Values estimated by a neural network (not simulated directly).

crystal  theory  remark  hole barrier from the first layer into the second [eV]
InGaAs (50% In)–Cd₀.₅Mg₀.₅S₀.₃₁₂₅Se₀.₃₁₂₅Te₀.₃₇₅ heterointerface, coherently strained to (001)-oriented In₀.₈₇₅Ga₀.₁₂₅P  ML-HSE06 + SOC  this method failed a lab check  0.6
InGaAs (50% In)–In₀.₂₅Al₀.₅₆₂₅Ga₀.₁₈₇₅As₀.₆₂₅Sb₀.₃₇₅ heterointerface, coherently strained to (001)-oriented InP  ML-HSE06 + SOC  this method failed a lab check  -0.1
CdS–ZnCdSe (31.25% Zn) heterointerface, coherently strained to (110)-oriented InP  ML-HSE06 + SOC  this method failed a lab check  -0.6
ZnSTe (56.25% Te)–InPSb (25% Sb) heterointerface, coherently strained to (001)-oriented GaAs  ML-HSE06 + SOC  this method failed a lab check  -0.6
In0.0625Al0.25Ga0.6875N/Al0.3125Ga0.6875N on AlN(0001)  ML-HSE06 + SOC  this method failed a lab check  0.2
Zn0.375Cd0.625Se/CdS0.125Se0.875 on CdS0.125Se0.875(001)  ML-HSE06 + SOC  this method failed a lab check  0.1
In₀.₁₈₇₅Al₀.₁₂₅Ga₀.₆₈₇₅As–GaAs heterointerface, coherently strained to (110)-oriented GaAs  ML-HSE06 + SOC  this method failed a lab check  0.0
In0.6875Ga0.3125As0.5625P0.4375/In0.5625Al0.4375As on GaAs0.3125Sb0.6875(001)  ML-HSE06 + SOC  this method failed a lab check  0.1
In0.3125Ga0.6875As0.3125Sb0.6875/In0.4375Al0.5Ga0.0625As0.25Sb0.75 on InAs(001)  ML-HSE06 + SOC  this method failed a lab check  0.1
GaSb–HgZnS (50% Hg) heterointerface, coherently strained to (001)-oriented GaAs  ML-HSE06 + SOC  this method failed a lab check  1.9
MgS0.5625Se0.1875Te0.25/Hg0.4375Zn0.25Mg0.3125S0.3125Se0.6875 on Zn0.5625Cd0.4375Se(001)  ML-HSE06 + SOC  this method failed a lab check  -0.1
Hg₀.₁₂₅Cd₀.₈₇₅S₀.₁₂₅Te₀.₈₇₅–CdTe heterointerface, coherently strained to (110)-oriented CdTe  ML-HSE06 + SOC  this method failed a lab check  0.0
In0.375Ga0.625As0.5625Sb0.4375/Al0.625Ga0.375As0.75Sb0.25 on ZnTe(001)  ML-HSE06 + SOC  this method failed a lab check  0.3
In₀.₃₁₂₅Ga₀.₆₈₇₅As₀.₃₁₂₅Sb₀.₆₈₇₅–In₀.₁₂₅Al₀.₈₇₅As₀.₁₂₅Sb₀.₈₇₅ heterointerface, coherently strained to (001)-oriented AlSb  ML-HSE06 + SOC  this method failed a lab check  0.4
InGaAs (56.25% In)–InGaAs (12.5% In) heterointerface, coherently strained to (001)-oriented In₀.₈₁₂₅Ga₀.₁₈₇₅P  ML-HSE06 + SOC  this method failed a lab check  0.0
In0.5625Al0.4375As/AlAs0.4375Sb0.5625 on In0.1875Al0.8125As(001)  ML-HSE06 + SOC  this method failed a lab check  -0.3
AlAsSb (68.75% Sb)–AlAsP (18.75% P) heterointerface, coherently strained to (001)-oriented InAs  ML-HSE06 + SOC  this method failed a lab check  0.3
In₀.₀₆₂₅Ga₀.₉₃₇₅As₀.₉₃₇₅P₀.₀₆₂₅–MgSSe (12.5% Se) heterointerface, coherently strained to (110)-oriented GaAs  ML-HSE06 + SOC  this method failed a lab check  2.4
InGaAs (68.75% In)–InAlAs (62.5% In) heterointerface, coherently strained to (110)-oriented AlAs₀.₈₁₂₅P₀.₁₈₇₅  ML-HSE06 + SOC  this method failed a lab check  0.2
GaAs0.75P0.25/In0.5625Ga0.4375As0.125P0.875 on AlP(001)  ML-HSE06 + SOC  this method failed a lab check  0.2
Zn₀.₈₁₂₅Cd₀.₁₈₇₅Se₀.₃₁₂₅Te₀.₆₈₇₅–InAs heterointerface, coherently strained to (001)-oriented InP  ML-HSE06 + SOC  this method failed a lab check  -0.2
GaAsSb (6.25% Sb)–Al₀.₉₃₇₅Ga₀.₀₆₂₅As₀.₄₃₇₅Sb₀.₅₆₂₅ heterointerface, coherently strained to (001)-oriented InAs  ML-HSE06 + SOC  this method failed a lab check  0.3
In0.3125Al0.6875N/MgO on GaN(10−10)  ML-HSE06 + SOC  this method failed a lab check  0.8
InGaAs (87.5% In)–GaPSb (50% Sb) heterointerface, coherently strained to (001)-oriented InP  ML-HSE06 + SOC  this method failed a lab check  -0.2
InAsP (93.75% P)–InGaAs (75% In) heterointerface, coherently strained to (001)-oriented InP  ML-HSE06 + SOC  this method failed a lab check  -0.5
Zn₀.₄₃₇₅Mg₀.₅₆₂₅S₀.₆₈₇₅Te₀.₃₁₂₅–In₀.₀₆₂₅Al₀.₂₅Ga₀.₆₈₇₅As₀.₅P₀.₅ heterointerface, coherently strained to (001)-oriented AlAs  ML-HSE06 + SOC  this method failed a lab check  -0.5
InAsSb (6.25% Sb)–InAsSb (50% Sb) heterointerface, coherently strained to (001)-oriented GaSb  ML-HSE06 + SOC  this method failed a lab check  -0.4
Hg₀.₆₂₅Zn₀.₃₇₅S₀.₈₁₂₅Te₀.₁₈₇₅–ZnCdSe (81.25% Zn) heterointerface, coherently strained to (110)-oriented Ge  ML-HSE06 + SOC  this method failed a lab check  0.3
In0.875Ga0.125As0.625P0.375/In0.9375Al0.0625P on GaP0.375Sb0.625(110)  ML-HSE06 + SOC  this method failed a lab check  0.4
Ge–MgSSe (50% Se) heterointerface, coherently strained to (001)-oriented AlAs₀.₃₁₂₅Sb₀.₆₈₇₅  ML-HSE06 + SOC  this method failed a lab check  2.4
In₀.₂₅Ga₀.₇₅As₀.₃₇₅P₀.₆₂₅–ZnSTe (50% Te) heterointerface, coherently strained to (001)-oriented GaAs  ML-HSE06 + SOC  this method failed a lab check  0.1
AlGaSb (18.75% Al)–AlAsSb (68.75% Sb) heterointerface, coherently strained to (110)-oriented InAs₀.₃₇₅Sb₀.₆₂₅  ML-HSE06 + SOC  this method failed a lab check  0.4